Surrogate-model predictions

Task: estimate the ML-predicted r²SCAN+rVV10 result for Ni(111) on BaF2(110) (fluorite structure) (remark: this method failed a lab check: a work of adhesion's change between two substrates).
Answer: work of separation 0.51 J/m²

Q: What does ML-predicted r²SCAN+rVV10 give for Tl (0001)/PtSi (210) (remark: this method has passed no lab check, and failed one on pairs that react)?
A: The work of separation is 1.33 J/m².